Surrogate-model predictions

* Ag(111) on MgB2(10-11): ML-estimated r²SCAN+rVV10 work of separation 1.81 J m⁻²
* ZrSi2(021) on BaSnF6(11-20): ML-estimated r²SCAN+rVV10 (remark: this method failed a lab check: work of separation) work of separation 0.58 J m⁻²
* NbP(001) on CuS(0001): ML-estimated r²SCAN+rVV10 work of separation 3.48 J m⁻²
* I4/mcm Zr2Si(001) on Pnnm FeP2(010): ML-estimated r²SCAN+rVV10 (remark: this method failed a lab check: work of separation) work of separation 3.51 J m⁻²
* Fd-3m LaRu2(110) on P63/mmc AlTi4N3(0001): ML-estimated r²SCAN+rVV10 work of separation 4.49 J m⁻²
* Mo3Al2C(100) on LiTl(100): ML-estimated r²SCAN+rVV10 work of separation 2.29 J m⁻²
* HgIn(01-12) on MgAu(110): ML-estimated r²SCAN+rVV10 work of separation 1.39 J m⁻²
* R-3m CuAlO2(01-12) on Pnma SrSnO3(001): ML-estimated r²SCAN+rVV10 work of separation 1.65 J m⁻²
* K(110) on HfO2(111) (baddeleyite structure): ML-estimated r²SCAN+rVV10 (remark: this method failed a lab check: a work of adhesion's change between two substrates) work of separation 0.6 J m⁻²
* Pt(111) on Pr2O2Se(01-11): ML-estimated r²SCAN+rVV10 (remark: this method failed a lab check: work of separation) work of separation 1.74 J m⁻²
* Sn(101) on Ag2SiS3(10-1): ML-estimated r²SCAN+rVV10 (remark: this method failed a lab check: work of separation) work of separation 0.57 J m⁻²
* WB(112) on β-Co(100): ML-estimated r²SCAN+rVV10 work of separation 4.84 J m⁻²
* I4/mmm Ba2ZrO4(001) on F-43m ZnSe(110): ML-estimated r²SCAN+rVV10 work of separation 0.46 J m⁻²
* Pt(111) on Er(10-11): ML-estimated r²SCAN+rVV10 work of separation 5.32 J m⁻²
* P6/mmm YbSi2(11-20) on Cmcm ScSi(010): ML-estimated r²SCAN+rVV10 work of separation 1.96 J m⁻²
* W2C(010) on Cu3Au(111): ML-estimated r²SCAN+rVV10 work of separation 3.82 J m⁻²